Machine-learning estimates, not calculations

Formula & Theory & Remark & Work of interfacial separation [J/m²] \\
\hline
Pnma PtGe(011)/Im-3m V(111) interface & surrogate r2SCAN+rVV10 & - & 4.11 \\
P63/mmc C(0001)/P63/m Si3N4(0001) interface & surrogate r2SCAN+rVV10 & this method failed a lab check: work of separation & 0.35 \\
Pnma NaMgF3(101)/Pbcn Rh2O3(100) interface & surrogate r2SCAN+rVV10 & - & 1.68 \\
F-43m GaN(110)/P-3m1 SnS2(0001) interface & surrogate r2SCAN+rVV10 & - & 0.39 \\